Rough figures, taken from calculations and perturbed at random

{"formula": "diamond cubic Si", "sg": "Fd-3m", "case": "Al on Si's site next to Au on Si's site", "xc": "approximate HSE06", "transition level above valence band (0/-1) [eV]": 0.77}
{"formula": "cubic BN", "case": "Mg on B's site", "xc": "approximate HSE06", "transition level for +1/0 relative to the VBM [eV]": -0.15}
{"formula": "monoclinic HfO2", "case": "aluminum substituting for hafnium paired with a titanium atom occupying a hafnium site", "xc": "approximate HSE06", "-2/-3 charge-state transition energy above the VBM [eV]": 5.29}
{"formula": "HfZrO4", "sg": "Pc", "case": "C at a site normally held by O directly beside C at a site normally held by O, an ordered alloy", "xc": "approximate HSE06", "remark": "a level of C_O–C_O may be missing", "-2/-4 level relative to the VBM [eV]": 4.66}